Q: What does ML-r2SCAN+rVV10 give for antimony(0001) on a lanthanum indate (100) (orthorhombic perovskite structure) substrate (remark: this method failed a lab check)?
A: The contact angle is 41 degrees.